Surrogate-model predictions

[estimated r²SCAN+rVV10] rhombohedral AlF3(0001)/cubic Ge(100) interface: work of separation W_sep = 0.57 J/m2
[estimated r²SCAN+rVV10] Sr(111) on SiC(11−20) (4H structure) (remark: this method failed its lab check): work of separation W_sep = 2.12 J/m2
[estimated r²SCAN+rVV10] α-Ga(100)/hexagonal La(0001) interface: work of separation W_sep = 2.48 J/m2
[estimated r²SCAN+rVV10] hexagonal Cd(0001)/rhombohedral BaTiF6(11-20) interface (remark: this method failed a lab check: work of separation): work of separation W_sep = 0.3 J/m2
[estimated r²SCAN+rVV10] NaCl-type HgPo(100)/rock-salt ThGe(100) interface: work of separation W_sep = 1.4 J/m2
[estimated r²SCAN+rVV10] Au(001) on MgSiN2(100) (β-NaFeO2 structure) (remark: this method failed its lab check): work of separation W_sep = 1.54 J/m2
[estimated r²SCAN+rVV10] film of Zr(0001) on TiC(110) (remark: this method has passed no lab check, and failed one on pairs that react): work of separation W_sep = 4.97 J/m2
[estimated r²SCAN+rVV10] cubic Pd3Sn(100)/hexagonal LaCu2(10-11) interface: work of separation W_sep = 3.31 J/m2
[estimated r²SCAN+rVV10] R-3m SmSI(0001) on I4/mmm La2O2Te(103): work of separation W_sep = 0.37 J/m2
[estimated r²SCAN+rVV10] tetragonal Nb5Te4(110)/β-Ta2N(10-10) interface: work of separation W_sep = 1.93 J/m2
[estimated r²SCAN+rVV10] cubic YH2(110)/hexagonal YSi2(10-10) interface: work of separation W_sep = 1.69 J/m2
[estimated r²SCAN+rVV10] MAX-phase Zr2InN(10-10)/trigonal ZrS2(0001) interface (remark: this method failed a lab check: work of separation): work of separation W_sep = 1.28 J/m2
[estimated r²SCAN+rVV10] orthorhombic Ru5Si3(100)/hexagonal Ru(10-11) interface: work of separation W_sep = 5.2 J/m2
[estimated r²SCAN+rVV10] rhombohedral RbNdSe2(0001)/SiO2(101) [P41212] interface: work of separation W_sep = 0.74 J/m2
[estimated r²SCAN+rVV10] La(111) on SnO(001) (litharge structure) (remark: this method failed a lab check: a work of adhesion's change between two substrates): work of separation W_sep = 0.95 J/m2
[estimated r²SCAN+rVV10] cubic CoAl(110)/trigonal SiO2(01-11) interface (remark: this method failed a lab check: work of separation): work of separation W_sep = 1.96 J/m2
[estimated r²SCAN+rVV10] Pa-3 PdSb2(100) on P63/mmc Hf2S(10-12): work of separation W_sep = 2.53 J/m2
[estimated r²SCAN+rVV10] cubic CdSe(110)/cubic PbS(100) interface: work of separation W_sep = 0.53 J/m2
[estimated r²SCAN+rVV10] hexagonal Mg(0001)/orthorhombic perovskite YScO3(100) interface (remark: this method failed a lab check: work of separation): work of separation W_sep = 1.08 J/m2
[estimated r²SCAN+rVV10] Im-3m W(100) on Pm-3m TiIr3(111): work of separation W_sep = 5.59 J/m2
[estimated r²SCAN+rVV10] body-centered cubic Nb(110)/zircon GdVO4(110) interface (remark: this method failed a lab check: work of separation): work of separation W_sep = 2.03 J/m2
[estimated r²SCAN+rVV10] I-4 Ni3P(110) on P63/mmc Sm(0001): work of separation W_sep = 3.16 J/m2
[estimated r²SCAN+rVV10] hexagonal WN(0001)/hexagonal BaAg5(0001) interface: work of separation W_sep = 3.01 J/m2
[estimated r²SCAN+rVV10] hexagonal Sr(0001)/orthorhombic Cu2GeTe3(101) interface: work of separation W_sep = 1.62 J/m2
[estimated r²SCAN+rVV10] film of Ag(111) on Ti2N(110) (remark: this method has passed no lab check, and failed one on pairs that react): work of separation W_sep = 2.44 J/m2
[estimated r²SCAN+rVV10] cubic LaPd3(100)/β-ThCl4(001) interface (remark: this method failed a lab check: work of separation): work of separation W_sep = 0.93 J/m2
[estimated r²SCAN+rVV10] hexagonal C(0001)/corundum-type Cr2O3(0001) interface (remark: this method failed a lab check: work of separation): work of separation W_sep = 0.45 J/m2
[estimated r²SCAN+rVV10] CrSi2-type TaGe2(10-11)/tetragonal FeNi(100) interface: work of separation W_sep = 3.58 J/m2
[estimated r²SCAN+rVV10] B2 HoHg(100)/α-Ga(111) interface: work of separation W_sep = 2.67 J/m2
[estimated r²SCAN+rVV10] rhombohedral Ga2O3(0001)/rhombohedral Ba3As2O8(0001) interface: work of separation W_sep = 1.32 J/m2
[estimated r²SCAN+rVV10] CrB-type TaB(010)/rhombohedral Ga2O3(01-12) interface (remark: this method failed a lab check: work of separation): work of separation W_sep = 3.22 J/m2
[estimated r²SCAN+rVV10] MAX-phase V2GaC(0001)/tetragonal Sn(101) interface: work of separation W_sep = 3.32 J/m2